ML-DFT (r2SCAN) predicts that Ag2Au2In in C2/c has a density of states at the Fermi energy of 0.270 per eV per atom.

ML-DFT (r2SCAN) predicts that tetragonal SrPd2SiS in I4mm has a density of states at the Fermi energy of 0.417 per eV per atom.

ML-DFT (r2SCAN) gives hexagonal Ta6Mo7Pd7 in P-6m2 a density of states at the Fermi energy of 0.674 per eV per atom.

ML-DFT (r2SCAN) predicts that tetragonal TaMo4C in P4mm has a density of states at the Fermi energy of 0.445 per eV per atom.

ML-DFT (r2SCAN) gives tetragonal Mg14NiRu in P4/mmm a density of states at the Fermi energy of 0.377 per eV per atom.

ML-DFT (r2SCAN) predicts that cubic SrSn3Se4 in Pm-3m has a density of states at the Fermi energy of 0.0070 per eV per atom.

ML-DFT (r2SCAN) predicts that W2Ba3Pt4 in C2/m has a density of states at the Fermi energy of 0.541 per eV per atom.

ML-DFT (r2SCAN) gives tetragonal Nb2CrRh in P4/mmm a density of states at the Fermi energy of 0.74 per eV per atom.

ML-DFT (r2SCAN) gives orthorhombic ordered Sc2Sb1.5As2.5Au3 in Amm2 a density of states at the Fermi energy of 0.225 per eV per atom.

ML-DFT (r2SCAN) predicts that monoclinic Co5NiRh6 in C2/m has a density of states at the Fermi energy of 0.79 per eV per atom.

ML-DFT (r2SCAN) gives tetragonal Tb6Co7Te14OsI17 in P4/mmm a density of states at the Fermi energy of 0.195 per eV per atom.

ML-DFT (r2SCAN) predicts that orthorhombic La2MnAg2 in Immm has a density of states at the Fermi energy of 0.86 per eV per atom.